A nitrogen-for-oxygen substitution in monoclinic ordered Mg₀.₂₅Zn₀.₇₅O (Cm) was studied in ML-r2SCAN with HSE06 band edges (remark: further charges may be stable), where its transition level ε(0/+) measured from the VBM equals 0.7 eV.

Ta on Sc's site in YScO3 (P63cm) was studied in ML-r2SCAN with HSE06 band edges (remark: further charges may be stable), where its transition level ε(0/+) measured from the VBM equals 4.1 eV.

Al on Mg's site in AgMg2InSe4 (I-42m) was studied in ML-DD-RSH-CAM (remark: further charges may be stable), where its transition level ε(0/+) measured from the VBM equals 2.9 eV.

Cl on O's site in BaIn2O4 (P21/c) was studied in ML-HSE06 (remark: further charges may be stable), where its transition level ε(0/+) measured from the VBM equals 2.7 eV.

N on O's site in MgSr3O4 (Cmmm) was studied in ML-r2SCAN with HSE06 band edges (remark: further charges may be stable), where its transition level ε(0/+) measured from the VBM equals 1.2 eV.

Within ML-DD-RSH-CAM, an ytterbium-for-magnesium substitution in orthorhombic ZrMgO₃ (Cmcm) (remark: further charges may be stable) is found to have a transition level ε(0/+) measured from the VBM of 5.0 eV.

Within ML-r2SCAN+rVV10 with HSE06 band edges, an iodine-for-selenium substitution in orthorhombic Ge₄Se₉ (Pca2₁) (remark: further charges may be stable) is found to have a transition level ε(0/+) measured from the VBM of 1.2 eV.

Within ML-r2SCAN+rVV10 with HSE06 band edges, an oxygen-for-nitrogen substitution in hexagonal Ba₃SbN (P6₃/mmc) (remark: further charges may be stable) is found to have a transition level ε(0/+) measured from the VBM of 1.4 eV.

Within ML-HSE06, a nitrogen-for-oxygen substitution in tetragonal ordered Hf₀.₅Zr₀.₅O₂ (I4₁/amd) (remark: further charges may be stable) is found to have a transition level ε(0/+) measured from the VBM of 2.0 eV.

Within ML-r2SCAN with HSE06 band edges, Ni on Mg's site in MgCd2S3 (Imm2) (remark: further charges may be stable) is found to have a transition level ε(0/+) measured from the VBM of 0.6 eV.

A phosphorus monovacancy in trigonal CuMgYP₂ (P3m1) was studied in ML-HSE06 (remark: further charges may be stable), where its transition level ε(0/+) measured from the VBM equals 0.8 eV.

Within ML-r2SCAN with HSE06 band edges, La on Cs's site in Cs5LaMo4O16 (C2/c) (remark: further charges may be stable) is found to have a transition level ε(0/+) measured from the VBM of 4.8 eV.

Within ML-r2SCAN with HSE06 band edges, Cu on S's site in Al2S3 (I41/amd) (remark: further charges may be stable) is found to have a transition level ε(0/+) measured from the VBM of 2.1 eV.

A lanthanum-for-mercury substitution in orthorhombic BeHgSe₂ (Pna2₁) was studied in ML-r2SCAN with HSE06 band edges (remark: further charges may be stable), where its transition level ε(0/+) measured from the VBM equals 1.9 eV.

A selenium monovacancy in triclinic NaAlSe₂O₈ (P1̄) was studied in ML-HSE06 (remark: further charges may be stable), where its transition level ε(0/+) measured from the VBM equals 2.8 eV.

Interstitial oxygen in hexagonal DyCuO₂ (P6₃/mmc) was studied in ML-HSE06 (remark: further charges may be stable; 4f levels left out), where its transition level ε(0/+) measured from the VBM equals 0.7 eV.